According to ML-r2SCAN+rVV10, C14H10FNO2 [P-1] has an electron effective mass of 7 electron masses.

At the ML-r2SCAN meta-GGA level, BaH2SiO4 [I-42d] shows an electron effective mass of 0.5 electron masses.

According to ML-r2SCAN+U, K4YNp3O12 [C2/m] has an electron effective mass of 6 electron masses.

At the ML-r2SCAN+rVV10 level, Li4W8Br5Cl15O16 [P1] shows an electron effective mass of 4 electron masses.

According to ML-r2SCAN meta-GGA, CSb2O7 [P63/m] has an electron effective mass of 0.5 electron masses.

According to ML-r2SCAN meta-GGA, C14H13N3O2S [P-1] has an electron effective mass of 7 electron masses.

At the ML-r2SCAN meta-GGA level, KTl2GaTeF10 [P-1] shows an electron effective mass of 1.8 electron masses.

At the ML-r2SCAN+U level, Ni3PdPt2O9 [P-3] shows an electron effective mass of 4 electron masses.

According to ML-r2SCAN meta-GGA, Li4BaAs2 [P-1] has an electron effective mass of 0.5 electron masses.

According to ML-r2SCAN+rVV10, P2H18C5N2O7 [P-1] has an electron effective mass of 1.1 electron masses.

At the ML-r2SCAN meta-GGA level, Al6Si2GeWS12 [P63mc] shows an electron effective mass of 1.2 electron masses.

At the ML-r2SCAN+U level, Rb2MnNbO6 [Cm] shows an electron effective mass of 4 electron masses.

At the ML-r2SCAN meta-GGA level, Sr4CaFe2O6Se2 [C2/c] shows an electron effective mass of 29 electron masses.

According to ML-r2SCAN meta-GGA, Sc2SeO6 [P321] has an electron effective mass of 1.0 electron masses.

According to ML-r2SCAN+rVV10, BaS2F3 [C2/c] has an electron effective mass of 3 electron masses.

At the ML-r2SCAN+rVV10 level, C8H9NO [P-1] shows an electron effective mass of 5 electron masses.

At the ML-r2SCAN+rVV10 level, N6H2Br3I [P21] shows an electron effective mass of 2.6 electron masses.

According to ML-r2SCAN+rVV10, Mg6PN2I3 [C2/m] has an electron effective mass of 0.4 electron masses.

At the ML-r2SCAN meta-GGA level, Na3Co(CN)6 [P-1] shows an electron effective mass of 25 electron masses.

According to ML-r2SCAN+U, tellurium(II) bromide (TeBr2) [P1] has an electron effective mass of 0.9 electron masses.

According to ML-r2SCAN meta-GGA, Lu2SnO5 [Pnma] has an electron effective mass of 0.4 electron masses.

At the ML-r2SCAN+rVV10 level, RbNa2LiI4 [Cmcm] shows an electron effective mass of 0.3 electron masses.

At the ML-r2SCAN+rVV10 level, C26H8F2P4S4 [P-1] shows an electron effective mass of 2.4 electron masses.

According to ML-r2SCAN meta-GGA, Ca3Pb2O7 [Cmc21] has an electron effective mass of 0.4 electron masses.

At the ML-r2SCAN meta-GGA level, Zn8Cd8PN7F8 [R-3m] shows an electron effective mass of 0.22 electron masses.

At the ML-r2SCAN+U level, MnAl2MoO8 [Cmmm] shows an electron effective mass of 1.1 electron masses.

According to ML-r2SCAN+rVV10, ordered CaTe0.5S0.5 [P4/mmm] has an electron effective mass of 0.4 electron masses.

According to ML-r2SCAN+rVV10, RbPdAsS5 [P-1] has an electron effective mass of 1.1 electron masses.

According to ML-r2SCAN+rVV10, CaMgCl4 [Pc] has an electron effective mass of 0.5 electron masses.

According to ML-r2SCAN+U, Zn2VWO6 [P21/c] has an electron effective mass of 1.7 electron masses.

According to ML-r2SCAN+rVV10, CeBrCl3 [C2/m] has an electron effective mass of 39 electron masses.

According to ML-r2SCAN meta-GGA, Fr3(BF4)F2 [Cmc21] has an electron effective mass of 0.5 electron masses.